Surrogate-model predictions

| crystal | symmetry | system | functional | remark | result |
|---|---|---|---|---|---|
| monoclinic HfO2 | No. 14 | complex formed by Li in an interstitial position and substitutional Ta on the Hf site | ML-estimated HSE06 | shallow levels aren't counted | trap level E_t − E_v (2+/1+) 4.24 eV |
| alpha-quartz SiO2 | P3221 | interstitial Cu next to interstitial Na | ML-HSE06 | shallow levels aren't counted | trap level E_t − E_v (3+/2+) 0.91 eV |
| 4H-SiC | No. 186 | complex formed by substitutional O on the C site and substitutional Mg on the C site | ML-HSE06 | shallow levels aren't counted | trap level E_t − E_v (1+/0) 1.18 eV |
| monoclinic ZrO2 | No. 14 | complex formed by vanadium in an interstitial position and substitutional N on the O site | surrogate HSE06 | shallow levels aren't counted | trap level E_t − E_v (1−/2−) 5 eV |